## Mo3Ca/amorphous ZrO2
ML-r²SCAN results
remark: a learned potential made the glass; this method failed a lab check
effective work function: 3.55 eV

## Gd2InO(150) (space group No. 63)
ML-r²SCAN results
work function Φ: 3.20 eV

## RaSrGa2Se5 (space group No. 9)
ML-r²SCAN results
high-frequency dielectric constant ε_∞: 5.53

## MnAl5 (space group No. 140)
ML-r²SCAN results
bulk elastic modulus: 85 GPa

## Sr2CdWO6 (space group No. 87)
ML-r²SCAN results
average electron effective mass: 2.18 m0

## SrNi2As4 (space group No. 121)
ML-r²SCAN results
bare plasma frequency ω_pl: 3.30 eV

## Cu2Al2Se3S (space group No. 5), vanadium substituting for Cu
ML-r²SCAN with HSE06 band edges results
remark: further charges may be stable
E(0/+) - E_VBM: 1.85 eV

## AlNbO3 (space group No. 189)
ML-r²SCAN results
static ε_r: 11.7